Q: What does ML-r2SCAN with HSE06 band edges give for a V_Mg center in Mg3Sb2 (space group Ia-3, No. 206) (remark: further charges may be stable)?
A: The (+1/0) defect level above the top of the valence band is 0.2 eV.

Q: What does ML-r2SCAN with HSE06 band edges give for a Mo_V center in V2Pd3Se8 (space group Pbam, No. 55) (remark: further charges may be stable)?
A: The (+1/0) defect level above the top of the valence band is 0.8 eV.

Q: What does ML-HSE06 give for a F_S center in GeSiS3 (space group C2/m, No. 12) (remark: further charges may be stable)?
A: The (+1/0) defect level above the top of the valence band is 1.3 eV.

Task: estimate the ML-HSE06 result for vanadium at the lanthanum position in BaLa2O4 (space group Fd-3m, No. 227) (remark: further charges may be stable).
Answer: (+1/0) defect level above the top of the valence band 3.2 eV

Task: estimate the ML-HSE06 result for a La_Ca center in double perovskite Sr2CaWO6 (space group P21/c, No. 14) (remark: further charges may be stable).
Answer: (+1/0) defect level above the top of the valence band 4.1 eV

Q: What does ML-r2SCAN+rVV10 with HSE06 band edges give for an Ag_i center in AgIn5S8 (space group P-42m, No. 111) (remark: further charges may be stable)?
A: The (+1/0) defect level above the top of the valence band is 1.6 eV.

Q: What does ML-HSE06 give for a F_O center in MgMnAlO4 (space group Imma, No. 74) (remark: further charges may be stable)?
A: The (+1/0) defect level above the top of the valence band is 2.1 eV.

Task: estimate the ML-r2SCAN with HSE06 band edges result for a Ge_Zn center in ZnGeAs2 (space group I-42d, No. 122) (remark: further charges may be stable).
Answer: (+1/0) defect level above the top of the valence band 1.0 eV

Task: estimate the ML-r2SCAN with HSE06 band edges result for a Fe_S center in FeSeS (space group Pmn21, No. 31) (remark: further charges may be stable).
Answer: (+1/0) defect level above the top of the valence band 0.6 eV

Task: estimate the ML-r2SCAN with HSE06 band edges result for a Zn_i center in Zn2SnO4 (space group P4122, No. 91) (remark: further charges may be stable).
Answer: (+1/0) defect level above the top of the valence band 3.3 eV

Task: estimate the ML-r2SCAN with HSE06 band edges result for a Mg_Li center in Li2MgSi (space group P-43m, No. 215) (remark: further charges may be stable).
Answer: (+1/0) defect level above the top of the valence band 0.5 eV

Task: estimate the ML-r2SCAN with HSE06 band edges result for a Cl_Se center in CaY2Se4 (space group Pnma, No. 62) (remark: further charges may be stable).
Answer: (+1/0) defect level above the top of the valence band 2.1 eV

Q: What does ML-r2SCAN with HSE06 band edges give for an Al_Zn center in ZnSe (space group Fddd, No. 70) (remark: further charges may be stable)?
A: The (+1/0) defect level above the top of the valence band is 2.2 eV.

Task: estimate the ML-HSE06 result for a F_O center in Mg3V2O8 (space group R-3m, No. 166) (remark: further charges may be stable).
Answer: (+1/0) defect level above the top of the valence band 2.7 eV

Q: What does ML-r2SCAN with HSE06 band edges give for vanadium at the lanthanum position in La3ZnGaS7 (space group P63, No. 173) (remark: further charges may be stable)?
A: The (+1/0) defect level above the top of the valence band is 0.8 eV.

Task: estimate the ML-DD-RSH-CAM result for a Na_i center in Na2TiSe3 (space group C2/m, No. 12) (remark: further charges may be stable).
Answer: (+1/0) defect level above the top of the valence band 1.4 eV